ML-r2SCAN predicts that TaCoTe2S2 (Pnma) has a universal anisotropy index of 3.7. ML-r2SCAN predicts that Y5RuZr4 intermetallic (P4/mmm) has a resistivity times mean free path along best axis of 13.3 ×10⁻¹⁶ Ω m².